Estimates for ideal, clean interfaces

Within ML-r2SCAN+rVV10, tantalum disilicide (10-11) (P6422) on top of phosphorus(010) (Cmce) (remark: this method failed a lab check: work of separation) is found to have a W_sep of 1.5 J m-2.
trinickel silicide (110) (Pm-3m) on top of Ti6O(0001) (P-31c) was studied in ML-r2SCAN+rVV10, where its W_sep equals 5.4 J m-2.
Within ML-r2SCAN+rVV10, Pt5Se4(001) (P21/c) on top of zinc sulfide (110) (F-43m) (remark: this method failed a lab check: work of separation) is found to have a W_sep of 0.6 J m-2.
tantalum monoboride (111) (Cmcm) on top of silver gallium telluride (110) (I-42d) was studied in ML-r2SCAN+rVV10 (remark: this method failed a lab check: work of separation), where its W_sep equals 1.7 J m-2.